ML-DFT-r2SCAN gives orthorhombic ordered GaSb0.125As0.875 in Pmn21, #31 an electron effective mass of 0.067 m₀. ML-DFT-r2SCAN gives Ra2BiNbSe6 in R-3 an electron effective mass of 0.34 m₀. ML-r2SCAN+rVV10 predicts that Ba2VO6F3 in R3m has an electron effective mass of 9.3 m₀. ML-DFT-r2SCAN gives orthorhombic Pb3(B3O7)(NO3) in Pnma, #62 an electron effective mass of 6.8 m₀. ML-r2SCAN+rVV10 predicts that monoclinic Mg2Te3 in C2/c, #15 has an electron effective mass of 0.35 m₀. ML-DFT-r2SCAN predicts that AlO(NO3) in P-1 has an electron effective mass of 8.8 m₀. ML-DFT-r2SCAN predicts that tetragonal Eu2Be2TiO7 in P-421m, #113 has an electron effective mass of 31 m₀. ML-DFT-r2SCAN gives tetragonal Ag4Bi4TeSe3O4 in P4/nmm, #129 an electron effective mass of 0.219 m₀. ML-r2SCAN+rVV10 gives orthorhombic Ge5H6N2 in P212121, #19 an electron effective mass of 0.77 m₀. ML-r2SCAN+rVV10 predicts that triclinic ordered TeBrCl in P1, #1 has an electron effective mass of 0.79 m₀. ML-r2SCAN+U predicts that K2Na3InNi2F13 in I4/mmm has an electron effective mass of 5.5 m₀. ML-DFT-r2SCAN gives Y2Sc4Ge3Te8S4 in Cmm2 an electron effective mass of 0.50 m₀. ML-DFT-r2SCAN gives orthorhombic Cs9Co2Ag4Bi6Au3 in Pbam, #55 an electron effective mass of 0.83 m₀. ML-r2SCAN+rVV10 predicts that triclinic CsP15 in P-1, #2 has an electron effective mass of 1.26 m₀. ML-r2SCAN+rVV10 predicts that C12H6N2S4 in P21/c has an electron effective mass of 4.2 m₀. ML-r2SCAN+rVV10 gives orthorhombic TeS7Cl2 in Pnma, #62 an electron effective mass of 2.11 m₀.